## Ba6Sc2Al4O15 [Cc]
ML-DFT (r2SCAN) results
electronic permittivity by r2SCAN: 3.65

## LaSeCuP2 [Pnma]
ML-hybrid DFT (HSE06) results
electronic permittivity: 11.7

## Ca2CrNbO6 [P21/c]
ML-r2SCAN+U and HSE06 results
electronic permittivity: 4.60

## BaZn2IF5 [Pmma]
ML-hybrid DFT (HSE06) results
electronic permittivity: 2.93

## ZrBr5 [Pna21]
ML-DFT (r2SCAN) results
electronic permittivity: 3.85

## KSbO(OH)4 [P63/m]
ML-DFT (r2SCAN) results
electronic permittivity: 2.57

## BaCo2Sb2O8 [P21/c]
ML-hybrid DFT (HSE06) results
electronic permittivity: 3.33

## AgInGeS4 [P-1]
ML-hybrid DFT (HSE06) results
electronic permittivity: 5.46

## CoO6Cl2 [P-1]
ML-hybrid DFT (HSE06) results
electronic permittivity: 3.00

## Ba2SiO4 [P21/c]
ML-DFT (r2SCAN) results
electronic permittivity: 3.30

## SrCa2Se3 [P-3m1]
ML-r2SCAN and r2SCAN+rVV10 results
electronic permittivity: 4.97

## BaCaMg3Be3O8 [Pma2]
ML-r2SCANh results
electronic permittivity: 3.11

## La4O4Se3 [Amm2]
ML-DFT (r2SCAN) results
electronic permittivity: 7.08

## K2LiBP2O8 [P21/c]
ML-r2SCAN+U results
electronic permittivity: 2.36

## Cs3Rb3W2F13 [Immm]
ML-hybrid DFT (HSE06) results
electronic permittivity: 2.17

## AgZnPdF6 [C2/c]
ML-hybrid DFT (HSE06) results
electronic permittivity: 3.39